Surrogate-model predictions

| Compound | Theory | Remark | Work of separation [J/m²] |
|---|---|---|---|
| Cmcm ScSi(111) on Fm-3m ZrC(100) | estimated r2SCAN+rVV10 | - | 2.23 |
| Fe2P-type Pd<sub>2</sub>Si(0001)–RuAl(110) interface | estimated r2SCAN+rVV10 | this method has passed no lab check, and failed one on pairs that react | 3.55 |
| MnP-type NiSi(210)–AgMg(110) interface | estimated r2SCAN+rVV10 | this method has passed no lab check, and failed one on pairs that react | 2.43 |
| film of P6<sub>3</sub>/mmc Hf<sub>2</sub>S(10-12) on Pnnm CaBr<sub>2</sub>(010) | estimated r2SCAN+rVV10 | this method failed a lab check: work of separation | 0.82 |
| film of R-3m Ba<sub>2</sub>NF(10-14) on P-4m2 AlInAs<sub>2</sub>(100) [zincblende (110)] | estimated r2SCAN+rVV10 | - | 0.92 |
| film of R-3c Al<sub>2</sub>O<sub>3</sub>(01-12) on Fm-3m Na<sub>2</sub>Te(110) | estimated r2SCAN+rVV10 | - | 0.5 |
| P4/mmm CuAu(110) on P63/mmc MoS2(0001) | estimated r2SCAN+rVV10 | this method failed a lab check: work of separation | 0.78 |
| film of Pm-3m YZn(110) on Fd-3m HfMo<sub>2</sub>(110) | estimated r2SCAN+rVV10 | - | 3.21 |
| film of Pm-3m TbZn(110) on P4/mmm TiAlN<sub>2</sub>(110) [rock salt (100)] | estimated r2SCAN+rVV10 | - | 1.85 |
| film of P-3m1 Ta<sub>2</sub>C(10-10) on Pnma Sr<sub>2</sub>Si(100) | estimated r2SCAN+rVV10 | this method failed a lab check: work of separation | 2.16 |
| film of Fm-3m Ar(111) on P6<sub>3</sub>/mmc WS<sub>2</sub>(0001) | estimated r2SCAN+rVV10 | - | 0.12 |
| film of Pmn2<sub>1</sub> TaIrTe<sub>4</sub>(001) on P6<sub>3</sub>/mmc Ti(0001) | estimated r2SCAN+rVV10 | - | 1.79 |